Crystal & Space group & System & Theory & Four phonon percent of heat carrying phonons scattering \\
\hline
GdScS3 & Pnma & at 300 K & ML-r²SCAN & 13 \\
Zr$_{2}$WO$_{7}$ & #7 & evaluated at temperature T = 300 K & ML-r²SCAN & 7 \\